formula; theory; remark; Schottky barrier to the conduction band [eV]
Sm on ZnO(0001); ML-r2SCAN with HSE06 band edges; "this method failed a lab check; 4f levels left out"; 0.01
ScRu/InGaP₂(110) interface; ML-r2SCAN with HSE06 band edges; this method failed a lab check; 0.72
Rh₂Sb/GaN(10-10) interface; ML-r2SCAN with HSE06 band edges; this method failed a lab check; 1.46
ScCu/diamond(001) interface; ML-r2SCAN with HSE06 band edges; this method failed a lab check; 4.12
NiSb/GaN(0001) interface; ML-r2SCAN with HSE06 band edges; this method failed a lab check; 0.79
NbPt₂/diamond(001) interface; ML-r2SCAN with HSE06 band edges; this method failed a lab check; 4.23
Zr₂Ag/6H-SiC(0001) interface; ML-r2SCAN with HSE06 band edges; this method failed a lab check; 1.01
Rh₂P/Si(111) interface, with Sb segregation; ML-r2SCAN with HSE06 band edges; this method failed a lab check; 0.38
NiSi₂/AlGaN₂(000-1) interface; ML-r2SCAN with HSE06 band edges; this method failed a lab check; 0.86
Er₅Si₃/Si(111) interface, with S segregation; ML-r2SCAN with HSE06 band edges; "this method failed a lab check; 4f levels left out"; 0.32
Be5Au on AlGaN2(000-1); ML-r2SCAN with HSE06 band edges; this method failed a lab check; 1.76
VPd₃/CdTe(001) interface; ML-r2SCAN with HSE06 band edges; this method failed a lab check; 0.49
Mo₃Os/Si(001) interface; ML-r2SCAN with HSE06 band edges; this method failed a lab check; 0.53
PtAl₂/3C-SiC(110) interface; ML-r2SCAN with HSE06 band edges; this method failed a lab check; 0.86
Hf₂Pd/H-terminated diamond(111) interface; ML-r2SCAN with HSE06 band edges; this method failed a lab check; 4.64
Ru2B3 on AlN(10-10); ML-r2SCAN with HSE06 band edges; this method failed a lab check; 2.50